These calculated values have been blurred a little, so none is exact

| Compound | Case | Theory | Remark | Ε(-1/-2) referenced to the valence band edge [eV] |
|---|---|---|---|---|
| c-BN | C on N's site next to a vacancy of B | approximate HSE06 | C_N–v_B can rearrange into a lower defect | 2.77 |